These calculated values have been blurred a little, so none is exact

compound  symmetry  system  method  remark  result
diamond cubic Si  -  Mn in an interstitial position (Mn_i)  approximate HSE06  -  ε(+1/0) − Ev 1.05 eV
wurtzite GaN  P63mc  O on N's site next to interstitial N  approximate HSE06  the host may rearrange around O_N–N_i(+1)  ε(+1/0) − Ev 1.42 eV
HfZrO4  Pc  Sc on Hf's site next to Ta on Hf's site, an ordered alloy  approximate HSE06  some electrons of Sc_Hf–Ta_Hf(-4) may be the host's own; some electrons of Sc_Hf–Ta_Hf(-5) may be the host's own  ε(-4/-5) − Ev 5.35 eV
wurtzite AlN  -  Hf–vacancy defect pair (Hf_Al–V_N)  approximate HSE06  -  ε(+1/0) − Ev 3.33 eV
monoclinic HfO2  P21/c  C on O's site next to Si on Hf's site  approximate HSE06  C_O–Si_Hf(+6) has rearranged away from the named sites; C_O–Si_Hf(+6) may not be converged  ε(+6/+4) − Ev 1.78 eV
sapphire (Al2O3)  -  F–La defect pair (F_O–La_Al)  approximate HSE06  -  ε(+2/+1) − Ev 0.33 eV